Estimated by a model fitted to DFT

Task: estimate the surrogate r²SCAN result for As interstitial migration in bixbyite Sc$_{2}$O$_{3}$ (space group No. 206) (q = +1).
Answer: migration barrier 1.17 eV

Task: estimate the estimated r²SCAN result for the Ag–vacancy pair moving on the C sublattice in rock-salt TaC (space group No. 225).
Answer: migration barrier 4.24 eV

Q: What does surrogate HSE give for the Y–vacancy pair moving on the Ti sublattice in anatase TiO$_{2}$ (space group No. 141) (q = -5)?
A: The migration barrier is 2.31 eV.

Q: What does ML-estimated r²SCAN give for the Te–vacancy pair moving on the N sublattice in rock-salt TiN (space group No. 225)?
A: The migration barrier is 3.93 eV.

Task: estimate the ML-predicted HSE result for Ru interstitial migration in rhombohedral YOF (space group No. 166) (q = 0).
Answer: migration barrier 1.63 eV

Task: estimate the ML-estimated HSE result for Mo migration by the interstitial mechanism in GaP (space group F-43m) (zinc-blende, charge +3).
Answer: migration barrier 1.96 eV

Q: What does ML-predicted r²SCAN give for Y migration by the vacancy mechanism in Ru (space group P63/mmc) (hcp, on Ru's site, paired with a vacancy of Ru)?
A: The migration barrier is 2.58 eV.

Q: What does surrogate r²SCAN give for Mn interstitial migration in diamond-cubic Ge (space group No. 227) (q = +1)?
A: The migration barrier is 0.34 eV.

Q: What does ML-predicted r²SCAN give for In interstitial migration in zircon-type ZrSiO$_{4}$ (space group No. 141) (q = +3)?
A: The migration barrier is 0.36 eV.

Q: What does ML-r²SCAN give for the S–vacancy pair moving on the O sublattice in wurtzite BeO (space group No. 186) (q = +2)?
A: The migration barrier is 3.4 eV.

Task: estimate the ML-predicted r²SCAN result for Hf interstitial migration in wurtzite AlN (space group No. 186) (q = 0).
Answer: migration barrier 2.01 eV

Task: estimate the ML-predicted r²SCAN result for Cd migration by the vacancy mechanism in Ga2O3 (space group C2/m) (β-phase, on Ga's site, paired with a vacancy of Ga, charge -4).
Answer: migration barrier 1.97 eV